Estimated by a model fitted to DFT

With surrogate r2SCAN+rVV10, we obtain for the P6$_{3}$/mmc Ti$_{3}$AlC$_{2}$(0001)/Pm$\bar{3}$m TlCl(100) interface (remark: this method failed a lab check: work of separation) an ideal work of separation (W$_{sep}$) of 1.04 J m-2.
With surrogate r2SCAN+rVV10, we obtain for Pm-3m ZrRu(110) on F-43m YPtSb(110) (remark: this method failed a lab check: work of separation) an ideal work of separation (W$_{sep}$) of 3.34 J m-2.
With surrogate r2SCAN+rVV10, we obtain for the R$\bar{3}$m KNdTe$_{2}$(10$\bar{1}$4)/Pn$\bar{3}$m SiC$_{2}$N$_{4}$(100) interface an ideal work of separation (W$_{sep}$) of 0.66 J m-2.
With surrogate r2SCAN+rVV10, we obtain for Fm-3m YN(100) on P31c Ge3N4(10-10) an ideal work of separation (W$_{sep}$) of 1.77 J m-2.